Q: What does ML-r2SCAN give for tetragonal Y3Hg2 (P4/mbm)?
A: The ω_p is 2.46 eV.

Q: What does ML-r2SCAN and PBEsol+U give for monoclinic TaW2ReS8 (Cm)?
A: The high-frequency dielectric constant is 12.6.